crystal & space group & case & theory & remark & result \\
\hline
CdAl2Tb2Te7 & Pm, No. 6 & (11-1)-oriented surface & ML-r²SCAN & - & specific surface energy 0.32 J/m² \\
Li2CdGeO4 & Pmn21 & - & ML-r²SCAN & - & κ_L (avg., isotopically pure, 300 K, r2SCAN-BTE) 7.2 W/mK \\
SnPdCa4 & C2/c, No. 15 & (100)-oriented surface & ML-r²SCAN & - & specific surface energy 0.58 J/m² \\
Ru(0001) on top of RuB2(110) & - & - & ML-r²SCAN+rVV10 & this method failed a lab check & work of separation W_sep 4.80 J/m² \\
PdLa2N & Cmcm, No. 63 & (001)-oriented surface & ML-r²SCAN & - & specific surface energy 0.87 J/m² \\
Ge0.38S0.33As0.29 glass & - & - & ML-r²SCAN+rVV10 & a learned potential made the glass & modulus of elasticity 37.8 GPa \\
Cd(0001) on top of tetragonal zirconia-type ZrO2(001) & - & - & ML-r²SCAN+rVV10 with HSE06 band edges & - & n-SBH 0.79 eV \\
ordered BeTe0.8Se0.2 & Pc, No. 7 & - & ML-r²SCAN and r²SCAN+rVV10 & - & electronic contribution to the dielectric constant 6.62 \\
junction between Al0.9375Ga0.0625As0.0625P0.9375 and AlAs, pseudomorphic on Al0.625Ga0.375P(001) & - & - & ML-HSE06 + SOC & this method failed a lab check & conduction-band edge of the second layer above that of the first layer 0.06 eV \\
SrMg2V2O8 & R-3, No. 148 & - & ML-r²SCAN & without LO-TO splitting & maximum zone-center phonon frequency (no LO-TO splitting) 933 cm⁻¹ \\
TmTl(110) [Pm-3m]/Mg2PN3(100) [Cmc2_1] stack & - & - & ML-r²SCAN+rVV10 with HSE06 band edges & this method failed a lab check; 4f levels left out & n-SBH 2.58 eV \\
InHf(BO3)2 & R-3 & - & ML-r²SCAN+U & - & rigidity modulus 54 GPa \\
Pb2GeO4 & P2_1/c, No. 14 & - & ML-HSE06 & - & estimated VBM–CBM gap 3.81 eV \\
Si0.32Te0.26Ga0.25Sb0.17 glass & - & - & ML-r²SCAN+rVV10 & a learned potential made the glass & E_form 0.00 eV/atom \\
W & Im-3m & dilute P solute & ML-r²SCAN & - & enthalpy of solution from the pure element 1.39 eV \\
Pd(111) on top of B-terminated HfB2(0001) & - & - & ML-r²SCAN+rVV10 & this method failed a lab check & work of separation W_sep 4.65 J/m² \\
Mn4Sc2ZrSrO10 & C2/c, No. 15 & - & ML-r²SCAN+U & without LO-TO splitting & maximum zone-center phonon frequency (no LO-TO splitting) 673 cm⁻¹ \\
SrAl4SiPdRh2 & I4mm, No. 107 & - & ML-r²SCAN & - & plasma frequency 4.58 eV \\
K2AgAs & Cmcm & - & ML-r²SCAN+rVV10 & - & formation energy per atom -0.48 eV/atom \\
La2BaSe4 & Pnma, No. 62 & single Ba ↔ La site swap, charge: 0 & ML-r²SCAN+rVV10 & - & antisite pair formation energy (nearby sites) 1.13 eV \\
R-3m PdCoO2(0001) on Pm-3m NbRh3(111) & - & - & ML-r²SCAN+rVV10 & this method failed a lab check & work of separation W_sep 5.43 J/m² \\
V12CuGe3 & Pmmm & - & ML-r²SCAN & - & rigidity modulus 78 GPa \\
Mg3Pt–HfSiO4 interface & - & - & ML-r²SCAN & a learned potential made the glass & unrelaxed interfacial separation energy per unit area 1.47 J/m² \\
TiTa2Mn4 & I4/mmm & - & ML-r²SCAN & - & bulk resistivity at room temperature 34.7 μΩ cm \\
Pd2B on c-BN(110) & - & - & ML-r²SCAN with HSE06 band edges & this method failed a lab check & n-SBH 2.55 eV \\
LuZn2Ga2Ni2 & I4/mmm & - & ML-r²SCAN & - & estimated VBM–CBM gap 0.00 eV \\
junction between In0.0625Al0.3125Ga0.625Sb and In0.25Al0.75As0.3125Sb0.6875, pseudomorphic on GaSb(001) & - & - & ML-HSE06 + SOC & this method failed a lab check & valence-band edge of the first layer above that of the second layer 0.36 eV \\
MgSiN2 & Pna21 & - & ML-r²SCAN & - & average linear thermal expansion coefficient at room temperature 3.8 ppm/°C \\
NbAgCs2S4 & P2, No. 3 & Vac_Cs migration, ion charge: 1, path: the easiest & ML-r²SCAN on a learned potential's paths & - & migration barrier 0.46 eV \\
SnMnNa2Se4 & I-4, No. 82 & - & ML-r²SCAN+rVV10 & - & estimated VBM–CBM gap 1.64 eV \\
amorphous Te34As37S29 & - & - & ML-r²SCAN+rVV10 & a learned potential made the glass & modulus of elasticity 17.7 GPa \\
ordered Hf0.5Ti0.5O2 & P2_12_12, No. 18 & - & ML-HSE06 & - & estimated VBM–CBM gap 4.35 eV \\